These calculated values have been blurred a little, so none is exact

According to approximate HSE06, the Cu_Zn-Ga_Zn pair in wurtzite ZnO has a binding energy of the complex formed via Cu_Zn(0) + Ga_Zn(+1) + e⁻ → Cu_Zn–Ga_Zn(0) of 0.29 eV.

According to approximate HSE06, a complex of lanthanum in place of one calcium atom and an yttrium atom occupying a calcium site in CaF2 (Fm-3m) (remark: the host may rearrange around La_Ca–Y_Ca(-1); the host may rearrange around La_Ca–Y_Ca(-2); at or just beyond a band edge in HSE06) has a -1/-2 thermodynamic level (from VBM) of 9.19 eV.

At the approximate r2SCAN level, the interstitial Br atom [+1] in TiO2 (rutile) shows a migration enthalpy (in all three dimensions) of 0.7 eV.

At the approximate HSE06 level, a complex of F substituting for O and a Sn_Ga substitution in crystalline InGaZnO4, with Ga and Zn ordered in rows shows a binding energy for E_F pinned at the conduction band's bottom of -0.31 eV.

At the approximate r2SCAN level, Se_As + V_As complex [-2] in zinc-blende AlAs shows an activation energy for migration (in all three dimensions) of 2.97 eV.

At the approximate HSE06 level, Hf at a Ge site in α-quartz GeO2 (P3121) shows a E(+1/0) − E_VBM of -0.26 eV.

According to approximate HSE06, a complex of the Al-on-Y substitution and one Al atom in place of a host Y atom at nearest-neighbour separation in cubic Y2O3 (Ia-3) (remark: the host may rearrange around Al_Y–Al_Y(+2)) has a transition level for +2/+1 relative to the VBM of 0.63 eV.

According to approximate r2SCAN, N-site P with an adjacent N vacancy in rock-salt TiN has an activation energy for migration (in all three dimensions) of 3.07 eV.

At the approximate HSE06 level, a complex of Hf replacing a Ga atom and a Sn_Ga substitution in beta-Ga2O3 (C2/m) shows a binding energy (positive if they attract) (Fermi level at mid-gap) of -0.64 eV.

According to approximate HSE06, a nearest-neighbor pair of the Sr vacancy and F replacing an O atom in tetragonal SrTiO3 (I4/mcm) (remark: sensitive to the host's soft mode; the perfect host can distort, which the reference lacks; the host may rearrange around F_O–v_Sr(+2); a lower state of F_O–v_Sr(+2) may be missing) has a (+2/-1) level measured from the valence band maximum of 0.37 eV.

At the approximate HSE06 level, titanium replacing a hafnium atom beside lutetium on the hafnium site in monoclinic HfO2 shows a pair binding energy at total charge +1 of -0.15 eV.

According to approximate HSE06, B substituting for N next to Si on the B sublattice in h-BN has a neutral binding energy of 1.7 eV.

According to approximate HSE06, an extra, interstitial N atom paired with an extra, interstitial N atom in wurtzite AlN has a thermodynamic -1/-2 level above the valence band of 3.67 eV.

According to approximate HSE06, Y on Sn's site next to a vacancy of O in litharge-type SnO (remark: Y_Sn–v_O(+3) has rearranged away from the named sites; Y_Sn–v_O(+1) has rearranged away from the named sites) has a ε(+3/+1) − E_V of 0.62 eV.

At the approximate HSE06 level, the nearest-neighbour configuration of substitutional Cd on the Ga site and one Fe atom in place of a host Ga atom in wurtzite GaN shows a 0/-1 level relative to the VBM of 0.98 eV.

At the approximate r2SCAN level, Br interstitial, q = +1 in 3C-SiC (remark: r2SCAN's barrier changed by -0.31 eV from the smaller supercell to the larger, so it may not be converged in the cell's size; In r2SCAN a form with the displaced host atom further from the guest, or the host further rearranged, lies up to 0.4 eV below the lowest compact form) shows a hopping barrier for long-range diffusion (in all three dimensions) of 1.26 eV.